Machine-learning estimates, not calculations

We ran estimated r2SCAN+rVV10 on Fd-3m ZrMo2(100) on Fm-3m TiC(100) and found that its work of separation is 3.27 J/m2.
When AlInN2(010) (Pmc21) [wurtzite (10-10)] on HfZrO4(101) (P-1) [baddeleyite (-101)] is calculated with estimated r2SCAN+rVV10, the work of separation is 2.28 J/m2.